# A fitted model's guesses for real and hypothetical materials (not simulated directly)

We ran ML-r2SCAN+rVV10 on non-crystalline Ba–Nb–Ti–O (30.7 at.% Ba, 9.2 at.% Nb, 2.1 at.% Ti and 58 at.% O) (remark: a learned potential made the glass) and found that its density (d) is 5.21 g/cm³.

When non-crystalline InAsTe (atomic ratio In:As:Te = 25:36:39) is calculated with ML-r2SCAN+rVV10 (remark: a learned potential made the glass), the density (d) is 5.60 g/cm³.